{"compound": "Ru2RhIn", "space_group": "P4/mmm, no. 123", "method": "ML-r2SCAN", "plasma frequency [eV]": 5.65}
{"compound": "Ti2Zn30GaAg4Au2", "space_group": "R-3m", "method": "ML-r2SCAN", "plasma frequency [eV]": 3.64}